A fitted model's guesses for known or invented materials

According to ML-r2SCAN+U, Fe₂YCs₂AsCO₁₀ in No. 11 has an energy separation to the next conduction band of the same spin of 0.0 eV. At the ML-r2SCAN+U level, ZnMn₂Ta₃O₁₂ in No. 2 shows an energy separation to the next conduction band of the same spin of 0.3 eV. According to ML-r2SCAN+rVV10, K4Ta2ReBr14F4 in C2/m has an energy separation to the next conduction band of the same spin of 0.0 eV. According to ML-r2SCAN+rVV10, C₉H₁₁Cu₂N₁₅ in No. 2 has an energy separation to the next conduction band of the same spin of 0.0 eV. According to ML-r2SCAN+U, NiTa₂La₂SrO₁₂ in No. 19 has an energy separation to the next conduction band of the same spin of 0.0 eV. According to ML-r2SCAN+U, VCrCaO₅ in No. 15 has an energy separation to the next conduction band of the same spin of 0.2 eV. According to ML-r2SCAN+rVV10, N₈H₂₀Cl₂FeO₆ in No. 2 has an energy separation to the next conduction band of the same spin of 0.1 eV. At the ML-r2SCAN+U+rVV10 level, VCs₂Cl₆ in No. 71 shows an energy separation to the next conduction band of the same spin of 0.0 eV. At the ML-r2SCAN+U level, Co₂KCsP₂O₈ in No. 11 shows an energy separation to the next conduction band of the same spin of 0.0 eV. At the ML-r2SCAN meta-GGA level, MnC₄N₆ in No. 136 shows an energy separation to the next conduction band of the same spin of 0.0 eV. According to ML-r2SCAN+rVV10, NpRa₂Rb₃S₆ in No. 12 has an energy separation to the next conduction band of the same spin of 0.0 eV. At the ML-r2SCAN+U level, Ni₃Li₂F₈ in No. 12 shows an energy separation to the next conduction band of the same spin of 0.0 eV.